% AgNi3: ML-estimated enthalpy of formation from the elements = 0.11 eV/atom
% Mn3Cr7: ML-estimated Debye θ = 370 K
% CoAlS3: ML-estimated energy gap = 0.95 eV
% BaCaAl4Se8: ML-estimated Poisson's ratio = 0.28
% cesium dibromoiodide: ML-estimated energy gap = 2.77 eV
% Na2Ni2Al12O21: ML-estimated average volume per atom = 10.72 Å³
% InNiSnSe4: ML-estimated energy gap = 0.83 eV
% BaCa(FeO2)2: ML-estimated energy gap = 2.51 eV